compound; symmetry; case; method; remark; result
Cu12K3RbSe8; R-3m; -; ML-r²SCAN; -; predicted band gap 1.38 eV
GaPtZr; P-62c; pair of Ga_Pt and Pt_Ga antisite defects, charge: 0; ML-r²SCAN; -; energy to exchange two nearby atoms 1.27 eV
scandium(0001) on top of N-terminated ditantalum nitride (0001); -; -; ML-r²SCAN+rVV10; this method failed a lab check; work of separation 4.98 J/m²
Sn2(Sc3O3N3)(OScN); P-1; at 300 K; ML-r²SCAN; -; isotopically pure lattice thermal conductivity 11.5 W/(m K)
ZnInHfN3; R3m; N vacancy; ML-HSE06; further charges may be stable; transition level above valence band (+1/0) 2.07 eV
CaAu5 in contact with Ga2AsSb(001); -; -; ML-r²SCAN; -; interface energy 0.12 J/m²
amorphous Sb44Ga7Te49; -; -; ML-r²SCAN+rVV10; a learned potential made the glass; formation energy -0.01 eV/atom
sulfur in rhodium at 600 K; -; -; ML-r²SCAN; -; free energy of segregation to grain boundaries -1.57 eV
Al8SbAs7; F-43m; Cd on Al's site; an ML model of the study of a defect (r²SCAN, against HSE06's band edges); further charges may be stable; defect's formation energy in mid-gap, under the growth that favours it 0.85 eV
C27NiSi26; F-43m; -; ML-r²SCAN; -; shear modulus 178 GPa
CdMg2Se5Zn2; C2; temperature: 300; ML-r²SCAN+rVV10; -; mean lattice thermal conductivity with one isotope of each element at 300 K by the Boltzmann equation in r2SCAN 6.7 W/(m K)
C12H24CaCl2N6O7; C2; -; ML-r²SCAN+rVV10; -; mean electron effective mass 5.9 m_e
single-layer tin monoxide in contact with titanium(0001); -; -; ML-r²SCAN+rVV10 with HSE06 band edges; this method failed a lab check; electron barrier 1.63 eV
AgAuPtSn2; P4/nmm; -; ML-r²SCAN; -; predicted band gap 0.00 eV
cubic GdNiSb; -; -; ML-r²SCAN; -; hole mass 0.35 m_e
W (tungsten); -; dilute solid solution of nickel; ML-r²SCAN; -; heat of solution from its element 1.28 eV
In0.1875Al0.8125As0.8125Sb0.1875/AlxGa1−xAs (x = 0.625) heterojunction on GaP(001); -; -; ML-HSE06+SOC; this method failed a lab check; electron barrier from the first layer into the second 0.29 eV
(11-26)-oriented MgMn2Ti4 surface; R-3m; -; ML-r²SCAN; -; work function 3.49 eV
double perovskite calcium orthotellurate; -; -; ML-HSEsol; -; predicted band gap 5.61 eV
O32Sn15Ti; Fmmm; -; ML-r²SCANh; without LO-TO splitting; highest zone-center phonon frequency 794 cm-1
MnRhZn; P4/nmm; -; ML-r²SCAN; -; predicted band gap 0.00 eV
amorphous S0.68Ga0.23Ge0.09; -; -; ML-HSE06; a learned potential made the glass; predicted gap without tail states 2.72 eV
amorphous lanthanum strontium magnesium oxynitride (Sr/(La+Sr+Mg) = 0.06, Mg/(La+Sr+Mg) = 0.03, N/(N+O) = 0.06); -; -; ML-r²SCAN; a learned potential made the glass; static dielectric constant 26.0
single-layer bismuth oxybromide in contact with Td-MoTe2; -; -; ML-r²SCAN+rVV10; -; unrelaxed work of separation 0.21 J/m²